# Properties predicted by machine learning for real and hypothetical materials

[ML-r2SCAN+rVV10 with HSE06 band edges] antiperovskite K3OI(100)/rhombohedral LaSb5O12(10-14) heterojunction: valence band offset of the film with respect to the substrate = 1.86 eV
[ML-r2SCAN+rVV10 with HSE06 band edges] rhombohedral CdCl2(0001)/trigonal SrZn2P2(0001) heterojunction: valence band offset of the film with respect to the substrate = -4.27 eV
[ML-r2SCAN+rVV10 with HSE06 band edges] Fm-3m KF(100) on P3121 Te(10-10): valence band offset of the film with respect to the substrate = -3.57 eV
[ML-r2SCAN+rVV10 with HSE06 band edges] Pnma Cs2S(100) on F-43m InP(110): valence band offset of the film with respect to the substrate = 0.48 eV
[ML-r2SCAN+rVV10 with HSE06 band edges] Ia-3 Mg3P2(110) on F-43m CuBr(110): valence band offset of the film with respect to the substrate = -0.25 eV
[ML-r2SCAN+rVV10 with HSE06 band edges] cuprite Cu2O(111)/chalcopyrite AgAlTe2(101) heterojunction: valence band offset of the film with respect to the substrate = -0.10 eV
[ML-r2SCAN+rVV10 with HSE06 band edges] trigonal MgBr2(0001)/SiC(110) [F-43m] heterojunction: valence band offset of the film with respect to the substrate = -1.66 eV
[ML-r2SCAN+rVV10 with HSE06 band edges] cubic HfO2(111)/trigonal La2O2S(0001) heterojunction, coincidence cell 2: valence band offset of the film with respect to the substrate = -0.75 eV
[ML-r2SCAN+rVV10 with HSE06 band edges] cubic HfO2(111)/hexagonal WSe2(0001) heterojunction: valence band offset of the film with respect to the substrate = -2.67 eV
[ML-r2SCAN+rVV10 with HSE06 band edges] tetragonal AgInS2(101)/hexagonal Si3N4(11-20) heterojunction: valence band offset of the film with respect to the substrate = 1.29 eV
[ML-r2SCAN+rVV10 with HSE06 band edges] trigonal MgBr2(0001)/cubic ZnS(100) heterojunction, coincidence cell 2: valence band offset of the film with respect to the substrate = -2.41 eV
[ML-r2SCAN+rVV10 with HSE06 band edges] rhombohedral Th3N4(0001)/hexagonal Si3N4(10-10) heterojunction, coincidence cell 2: valence band offset of the film with respect to the substrate = 0.94 eV
[ML-r2SCAN+rVV10 with HSE06 band edges] monoclinic Ag2SiS3(10-1)/rhombohedral KErTe2(10-14) heterojunction (remark: 4f levels left out): valence band offset of the film with respect to the substrate = -1.01 eV
[ML-r2SCAN+rVV10 with HSE06 band edges] cubic ZnS(100)/tetragonal ZnGa2Te4(100) heterojunction: valence band offset of the film with respect to the substrate = -1.17 eV
[ML-r2SCAN+rVV10 with HSE06 band edges] cubic RbF(100)/monoclinic V2O5(001) heterojunction: valence band offset of the film with respect to the substrate = 1.18 eV
[ML-r2SCAN+rVV10 with HSE06 band edges] hexagonal K3As(0001)/cubic ZnS(110) heterojunction: valence band offset of the film with respect to the substrate = 3.07 eV
[ML-r2SCAN+rVV10 with HSE06 band edges] cubic TlBr(110)/tetragonal CuBSe2(110) heterojunction: valence band offset of the film with respect to the substrate = -1.08 eV
[ML-r2SCAN+rVV10 with HSE06 band edges] tetragonal PrSF(001)/cubic BaTe(100) heterojunction, coincidence cell 2 (remark: 4f levels left out): valence band offset of the film with respect to the substrate = -1.49 eV
[ML-r2SCAN+rVV10 with HSE06 band edges] cubic GaAs(110)/monoclinic BiScO3(010) heterojunction: valence band offset of the film with respect to the substrate = 2.43 eV
[ML-r2SCAN+rVV10 with HSE06 band edges] orthorhombic Ag2GeS3(100)/cubic Ge(111) heterojunction, coincidence cell 4: valence band offset of the film with respect to the substrate = -1.14 eV
[ML-r2SCAN+rVV10 with HSE06 band edges] R-3m NaInSe2(10-14) on I-42d CuInS2(101), fit 2: valence band offset of the film with respect to the substrate = -0.68 eV
[ML-r2SCAN+rVV10 with HSE06 band edges] C2/m As2Te3(201) on I-42d CuGaS2(110): valence band offset of the film with respect to the substrate = 0.28 eV
[ML-r2SCAN+rVV10 with HSE06 band edges] cubic AgSbF6(110)/trigonal La2O3(0001) heterojunction: valence band offset of the film with respect to the substrate = -1.42 eV
[ML-r2SCAN+rVV10 with HSE06 band edges] Pnma TlAgTe(001) on 6H SiC(0001)A, fit 2: valence band offset of the film with respect to the substrate = 1.00 eV